ML-DD-RSH-CAM gives Br at the O position (BrO) in Ba3As2O [No. 135] (remark: further charges may be stable) a (1+/0) charge transition level above the VBM of 1.26 eV. ML-r2SCAN+U gives BaNaRhF7 [No. 9] an E_form of -2.80 eV per atom. ML-r2SCAN+rVV10 predicts that rhombohedral KLaO2(0001) on a hexagonal Ba4Ta2O9(0001) substrate (remark: this method failed a lab check) has a separation work of 1.30 J/m². ML-DFT (r2SCAN) gives the (110) facet of LiZnPO4·As2O [No. 33] (from the bulk band edges) a valence band maximum below the vacuum level of 6.32 eV. ML-DFT (r2SCAN) predicts that the crystalline W3Al/a-Al2O3 interface, interfacial oxygen 7 nm⁻² (remark: a learned potential made the glass; this method failed a lab check) has a Φ_m,eff of 4.55 eV. ML-DFT (r2SCAN) predicts that ScIn3/silicon(001), with In segregation has a specific interfacial energy of 0.72 J/m². an ML model of the study of adsorption in HSE06 (starting from r2SCAN+rVV10's structures) gives the (011) facet of SmAu2Rh9 [No. 11] a ΔE_ads(CO) at the HSE06 level of -2.43 eV. ML-DFT (r2SCAN) predicts that CaYMgGa [No. 99] has a predicted E_g of 0.00 eV. ML-DFT (r2SCAN) predicts that the (103) facet of Rh14CuZn [No. 123] has a γ_surf of 2.23 J/m². ML-r2SCAN+rVV10 gives rhombohedral GST124(0001) on a tetragonal copper indium sulfide (110) substrate (remark: this method failed a lab check) a separation work of 0.33 J/m². ML-r2SCAN+rVV10 predicts that the lead(110)–monolayer WSi2N4 interface has a rigid work of separation of 0.29 J/m². ML-hybrid DFT (HSE06) predicts that OsAs2 [No. 58] (remark: without LO-TO splitting) has an ω_max(Γ) of 316 cm⁻¹. ML-r2SCAN+rVV10 gives the (311) facet of As5Te8 [No. 216] a γ_surf of 0.25 J/m². ML-r2SCAN+rVV10 with HSE06 band edges gives P-3m1 CaCd2P2(0001) on P-3m1 SnS2(0001) a VBO (CaCd2P2 relative to SnS2) of 1.92 eV. ML-HSE06 with spin–orbit coupling gives Al0.375Ga0.625N/GaSb on ZnO(0001) (remark: this method failed a lab check) a VBO (Al0.375Ga0.625N relative to GaSb) of -1.98 eV. ML-DFT (r2SCAN) gives Ca3Cu2Pt3 [No. 63] an incompressibility of 83 GPa.